Properties predicted by machine learning for materials that may not exist (not first-principles results)

ML-r²SCAN+rVV10 run on bilayer Hf5P2Te4 (remark: this method failed a lab check) finished: work of separation = 0.379 J/m²
ML-r²SCAN+rVV10 run on bilayer CdSeO3(H2O) (remark: this method failed a lab check) finished: work of separation = 0.256 J/m²
ML-r²SCAN+rVV10 run on bilayer ThTiTe4 (remark: this method failed a lab check) finished: work of separation = 0.304 J/m²
ML-r²SCAN+rVV10 run on bilayer Nb2SnSe6 (remark: this method failed a lab check) finished: work of separation = 0.329 J/m²